Machine-learning estimates, not calculations

ML-r²SCAN+rVV10 gives the TiGa3(112) [I4/mmm]/HoHg(110) [Pm-3m] interface an ideal work of separation of 2.32 J/m^2.
ML-r²SCAN+rVV10 gives I4/mmm TiAl3(101) on Cmc21 K2S3(110) (remark: this method failed a lab check: work of separation) an ideal work of separation of 1.33 J/m^2.
ML-r²SCAN+rVV10 gives Al3Sc(111) on N-ended TaN(0001) (tungsten carbide structure) (remark: this method has passed no lab check, and failed one on pairs that react) an ideal work of separation of 4.92 J/m^2.
ML-r²SCAN+rVV10 gives Fm-3m Fe3Si(111) on Pm-3m TmTl(111) an ideal work of separation of 2.82 J/m^2.
ML-r²SCAN+rVV10 predicts that Fd-3m LaMg2(111) on Cmcm VB(001) has an ideal work of separation of 2.83 J/m^2.
ML-r²SCAN+rVV10 gives Pm-3m ScRh3(100) on P-43m Cu3VSe4(100) (remark: this method failed a lab check: work of separation) an ideal work of separation of 2.08 J/m^2.
ML-r²SCAN+rVV10 gives a tungsten(110)/wurtzite-structured aluminum nitride (10−10) stack (remark: this method failed its lab check) an ideal work of separation of 3.32 J/m^2.
ML-r²SCAN+rVV10 predicts that P-3m1 MgBe2N2(0001) on R3m InSe(0001) has an ideal work of separation of 0.28 J/m^2.
ML-r²SCAN+rVV10 predicts that the LaNi2(111) [Fd-3m]/Co2Al9(001) [P2_1/c] interface has an ideal work of separation of 2.55 J/m^2.
ML-r²SCAN+rVV10 gives the thallium(10-11) [P6_3/mmc]/platinum digermanide (101) [Pnnm] interface an ideal work of separation of 1.28 J/m^2.
ML-r²SCAN+rVV10 gives the silver(111) [Fm-3m]/Pd5B2(201) [C2/c] interface an ideal work of separation of 2.55 J/m^2.
ML-r²SCAN+rVV10 predicts that the TbMg(100) [Pm-3m]/neodymium(0001) [P6_3/mmc] interface has an ideal work of separation of 1.81 J/m^2.
ML-r²SCAN+rVV10 gives the iridium trifluoride (10-14) [R-3c]/silica(001) [I-42d] interface an ideal work of separation of 2.27 J/m^2.
ML-r²SCAN+rVV10 predicts that the nickel nitride (0001) [P6_322]/silver(111) [Fm-3m] interface has an ideal work of separation of 3 J/m^2.
ML-r²SCAN+rVV10 gives the TiIr3(111) [Pm-3m]/tetrairon nitride (111) [Pm-3m] interface an ideal work of separation of 5.62 J/m^2.
ML-r²SCAN+rVV10 gives the indium phosphide (110) [F-43m]/RbHoSe2(10-14) [R-3m] interface an ideal work of separation of 0.56 J/m^2.
ML-r²SCAN+rVV10 gives the PaAs(100) [Fm-3m]/indium monotelluride (100) [Fm-3m] interface an ideal work of separation of 0.94 J/m^2.
ML-r²SCAN+rVV10 predicts that P63/mmc Os(10-11) on Cmc21 Al4CO4(110) (remark: this method failed a lab check: work of separation) has an ideal work of separation of 1.35 J/m^2.
ML-r²SCAN+rVV10 predicts that the LaMg(100) [Pm-3m]/lanthanum antimonide (100) [Fm-3m] interface has an ideal work of separation of 1.25 J/m^2.
ML-r²SCAN+rVV10 predicts that the silver selenate (011) [Fddd]/aluminum arsenide (110) [F-43m] interface has an ideal work of separation of 1.72 J/m^2.
ML-r²SCAN+rVV10 gives Pm-3m SmRh(111) on P2/c YTaO4(001) (remark: this method failed a lab check: work of separation) an ideal work of separation of 1.65 J/m^2.
ML-r²SCAN+rVV10 gives the SRO(010) [Pnma]/YGe(111) [Cmcm] interface an ideal work of separation of 3.68 J/m^2.
ML-r²SCAN+rVV10 predicts that the tungsten carbide (10-10) [P-6m2]/niobium arsenide (001) [I4_1md] interface has an ideal work of separation of 5.07 J/m^2.
ML-r²SCAN+rVV10 gives the nickel(110) [Fm-3m]/magnesium boron nitride (10-12) [P6_3/mmc] interface (remark: this method failed a lab check: work of separation) an ideal work of separation of 1.8 J/m^2.